| crystal | symmetry | theory | result |
|---|---|---|---|
| BaSn2S4 | Fdd2 | ML-DFT-r2SCAN | lateral contraction ratio ν 0.308 |
| SrMnSO6 | P312 | ML-r2SCAN+U | conduction-band effective mass parallel to the ab plane 5.8 m_0 |